A fitted model's guesses for materials that may not exist (not simulated directly).

[ML-r2SCAN+rVV10] K3NaSi4 in P21/c, temperature: 300: average LTC at 300 K excluding isotope scattering, from r2SCAN Boltzmann transport calculations = 0.53 W m⁻¹ K⁻¹
[ML-r2SCAN meta-GGA] Na16Li8AcB7N16 in P-1, at 300 kelvin: isotopically pure lattice thermal conductivity = 1.51 W m⁻¹ K⁻¹
[ML-r2SCAN+U] CsCrF6 in R-3m, at 300 K: isotopically pure lattice thermal conductivity = 0.76 W m⁻¹ K⁻¹
[ML-r2SCAN+rVV10] MgBeS2 in Pna2_1, temperature: 300: average LTC at 300 K excluding isotope scattering, from r2SCAN Boltzmann transport calculations = 18.8 W m⁻¹ K⁻¹
[ML-r2SCAN meta-GGA] ordered CsSn0.5Ge0.5 in I-4c2, temperature: 300: average LTC at 300 K excluding isotope scattering, from r2SCAN Boltzmann transport calculations = 0.240 W m⁻¹ K⁻¹
[ML-r2SCAN+rVV10] BaMnSc2S5 in Amm2: average LTC at 300 K excluding isotope scattering, from r2SCAN Boltzmann transport calculations = 2.03 W m⁻¹ K⁻¹
[ML-r2SCAN meta-GGA] ordered MgSe0.8Te0.2 in P3m1: average LTC at 300 K excluding isotope scattering, from r2SCAN Boltzmann transport calculations = 10.8 W m⁻¹ K⁻¹
[ML-r2SCAN+rVV10] BaCu2GeS4 in Cm, at 300 kelvin: isotopically pure lattice thermal conductivity = 1.49 W m⁻¹ K⁻¹
[ML-r2SCAN+rVV10] InSiTe3 in P-31m: average LTC at 300 K excluding isotope scattering, from r2SCAN Boltzmann transport calculations = 2.01 W m⁻¹ K⁻¹
[ML-r2SCAN+U] Li3MnO3 in P-1, at 300 kelvin: isotopically pure lattice thermal conductivity = 5.9 W m⁻¹ K⁻¹
[ML-r2SCAN meta-GGA] Sr3La2O6 in C2/c, temperature: 300: average LTC at 300 K excluding isotope scattering, from r2SCAN Boltzmann transport calculations = 2.90 W m⁻¹ K⁻¹
[ML-r2SCAN meta-GGA] C9H16O in P3_1, at 300 kelvin: isotopically pure lattice thermal conductivity = 1.52 W m⁻¹ K⁻¹